# Estimates from a network trained on simulations for known or invented materials (not calculations)

With ML-r2SCAN+rVV10, we obtain for C<sub>12</sub>H<sub>12</sub>MgBr<sub>2</sub>N<sub>2</sub> in C2/c, no. 15 an electron mass (along c) of 3.4 m_e.
Calculations on La<sub>2</sub>Y<sub>12</sub>Ag<sub>5</sub> in R-3m, no. 166 with ML-DFT-r2SCAN yield a wavelength (dip in reflectance) of 566 nm.